# Properties predicted by machine learning (not simulated directly)

GaN covered by a-Y$_{0.8}$Be$_{0.2}$O$_{1.4}$ by ML-r2SCAN with hybrid band edges (remark: a learned potential made the glass; this method failed a lab check) => CBO (Y$_{0.8}$Be$_{0.2}$O$_{1.4}$ relative to GaN) 1.6 eV
GaN covered by a-Zr$_{0.8}$Ho$_{0.2}$O$_{1.9}$ by ML-r2SCAN with hybrid band edges (remark: a learned potential made the glass; this method failed a lab check; 4f levels left out) => CBO (Zr$_{0.8}$Ho$_{0.2}$O$_{1.9}$ relative to GaN) 1.4 eV